Estimates, from a fitted model

Columns: ML-estimated volume per atom [Å³]; ML-estimated room-temperature thermal conductivity [W/mK]; ML-estimated highest phonon frequency [cm-1]; ML-estimated formation energy [eV per atom]; ML-estimated modulus of compression [GPa]
Ni3P2H16C3Se4O14 | 10.4 1.4 3500 -1.0 30.5
ErLiK2F6 | 14.5 1.8 510 -3.7 45.2
CaCs2As2S7 | 29 0.79 460 -0.9 18.4
InK3O3 (space group P-3c1) | 19.8 2.0 540 -1.7 43.4
Ge6H12Ir4O13P2 | 12.0 2.5 2200 -1.1 57
Ho4GaBiS9 | 22 0.8 380 -1.7 71
NbEuNaRbO5 | 15.3 2.4 800 -2.9 77
C2GeH6Se | 12.9 2.8 2800 -0.09 7.8